Read every value below as a machine-learned estimate of what the stated method would give, not as a calculation or measurement. Some random noise has been added.

The ML-predicted r2SCAN result for the solute segregation energy (energy with the dopant at its preferred interface site less that with it in the semiconductor) of interstitial Zr at the boundary between Si(111) and a film of LaOs2 (remark: an idealized interface) is about -2.06 eV.
The ML-predicted r2SCAN value of the segregation energy for Sn substituting for Si at the buried interface of amorphous SiO1.22N0.52-covered SiGe(001) (remark: an idealized interface; a learned potential made the glass) is -0.6 eV.
The ML-predicted r2SCAN functional places the segregation energy (best interface site versus semiconductor bulk, negative values favour pile-up) for Bi at a site normally held by Si located at the Si(110)/Pt7Cu boundary (remark: an idealized interface) at about -1.18 eV.
For the PtGe/Si(111) heterointerface hosting an interstitial C atom (remark: an idealized interface), the ML-predicted r2SCAN segregation energy is -0.67 eV.
